Output of a DFT surrogate for materials that may not exist.

Compound & Symmetry & Functional & Cohesive energy [eV per atom] \\
\hline
Li4La3PuBr16 & P-3m1 & ML-r2SCAN+rVV10 & 3.94 \\
orthorhombic Al$_6$Ni$_6$Sc & No. 71 & ML-r²SCAN & 4.70 \\